Estimates from a network trained on simulations for real and hypothetical materials

K4FeAsCl12 in P-1; ML-HSE06; estimated electronic band gap: 1.79 eV
Sc3TlS5 in C2/m; ML-HSE06; estimated electronic band gap: 2.24 eV
WZn2SrN4 in P63/m; ML-HSE06; estimated electronic band gap: 3.37 eV
Ca3PbO4 in I-43m; ML-HSE06; estimated electronic band gap: 3.05 eV
CeHSeCl in R3m; ML-HSE06; estimated electronic band gap: 1.95 eV
Tl8SeS5Cl6 in Cm; an ML model of an optimally tuned hybrid with spin-orbit coupling; estimated electronic band gap: 2.35 eV
C24H36P2Sn6S2 in P-1; ML-HSE06; estimated electronic band gap: 3.05 eV
BaTe2F10 in C2/c; ML-HSE06; estimated electronic band gap: 6.63 eV
RhSr2Li4SbI2 in R3m; ML-HSE06+D3; estimated electronic band gap: 0.86 eV
MgLa3Te2 in Fddd; ML-HSE06; estimated electronic band gap: 0.00 eV
Cr10Po2Te3S5I10 in Pmm2; ML-HSE06; estimated electronic band gap: 0.47 eV
VAg2KO4 in Pc; ML-HSE06; estimated electronic band gap: 3.10 eV
Pd3As2S6 in R3; ML-HSE06; estimated electronic band gap: 1.71 eV
Nb2TiC3 in C2/m; ML-HSE06; estimated electronic band gap: 0.00 eV
NbOF3 in P212121; ML-HSE06; estimated electronic band gap: 5.48 eV
AuAg2PS4 in I-42m; ML-HSE06; estimated electronic band gap: 1.65 eV